Estimates for ideal, clean interfaces

Within ML-estimated r2SCAN+rVV10, R-3m LiPb(11-20) on Pnma SrCaSn(100) (remark: this method failed a lab check: work of separation) is found to have a work of separation of 0.84 J/m².

a film of ZrRu(110) on Mg2GeO4(110) was studied in ML-estimated r2SCAN+rVV10 (remark: this method failed a lab check: work of separation), where its work of separation equals 2.96 J/m².

a film of HfSi(210) on ferroelectric orthorhombic ZrO2(100) was studied in ML-estimated r2SCAN+rVV10 (remark: this method failed a lab check: work of separation), where its work of separation equals 1.8 J/m².

Within ML-estimated r2SCAN+rVV10, a film of WC(10-10) on RbPrSe2(10-14) (remark: this method failed a lab check: work of separation) is found to have a work of separation of 1 J/m².

a film of Ra(100) on Co2Si(100) was studied in ML-estimated r2SCAN+rVV10, where its work of separation equals 1.91 J/m².

Within ML-estimated r2SCAN+rVV10, a film of SrBi2Ta2O9(100) on ZnAl2Se4(100) is found to have a work of separation of 1.05 J/m².

Cmcm HfGe2(010) on Pm-3n Nb3Ge(100) was studied in ML-estimated r2SCAN+rVV10, where its work of separation equals 3.88 J/m².

a film of cubic La(100) on YB4(001) was studied in ML-estimated r2SCAN+rVV10, where its work of separation equals 5.07 J/m².

Within ML-estimated r2SCAN+rVV10, F-43m ScPdSb(100) on F-43m InAs(110) is found to have a work of separation of 1.13 J/m².

a film of Al(100) on Ir(100) was studied in ML-estimated r2SCAN+rVV10, where its work of separation equals 6.5 J/m².

Ag(001) on NiSi(111) (MnP structure) was studied in ML-estimated r2SCAN+rVV10 (remark: this method has passed no lab check, and failed one on pairs that react), where its work of separation equals 2.18 J/m².

a film of Co2MnSn(100) on CrB(111) was studied in ML-estimated r2SCAN+rVV10, where its work of separation equals 4.61 J/m².

P43212 Y2Ge2O7(001) on Fm-3m PbS(100) was studied in ML-estimated r2SCAN+rVV10, where its work of separation equals 0.63 J/m².

a film of Ni2Si(001) on Ta5Si3(101) was studied in ML-estimated r2SCAN+rVV10, where its work of separation equals 4.53 J/m².

Au(111) on Ti-ended Ti3SiC2(0001) (312 MAX structure) was studied in ML-estimated r2SCAN+rVV10 (remark: this method has passed no lab check, and failed one on pairs that react), where its work of separation equals 4.58 J/m².

a film of Ru(10-11) on Pd20Te7(11-20) was studied in ML-estimated r2SCAN+rVV10, where its work of separation equals 3.46 J/m².